Machine-learning estimates for real and hypothetical materials (not calculations)

ML-r2SCAN+rVV10 gives amorphous La₃₃.₁Si₈.₈O₃₉.₅N₁₈.₆ (remark: a learned potential made the glass) a Young's modulus of elasticity of 80 GPa.